A fitted model's guesses for materials that may not exist

Compound, Functional, Remark, Hole barrier from the first layer into the second [eV]
"BaGe0.5Hf0.5O3/Ba0.5Pb0.5Sn0.5Ti0.5O3 heterojunction, strained to LaSc0.5Lu0.5O3 (001)", an ML model of a dielectric-dependent hybrid + spin-orbit coupling, this method failed a lab check, -0.54
"PbTi0.25Zr0.75O3/LaLu0.25Al0.75O3 heterojunction, strained to PbZrO3 (001)", an ML model of a dielectric-dependent hybrid + spin-orbit coupling, this method failed a lab check, 0.57
"β-Ga0.75Al1.25O3/β-Ga0.5Al1.5O3 heterojunction, strained to β-Al1.25In0.25Ga0.5O3 (010)", an ML model of a dielectric-dependent hybrid + spin-orbit coupling, this method failed a lab check, 0.07
"LaSc0.5Al0.5O3/SrZrO3 heterojunction, strained to LaScO3 (001)", an ML model of a dielectric-dependent hybrid + spin-orbit coupling, this method failed a lab check, 0.54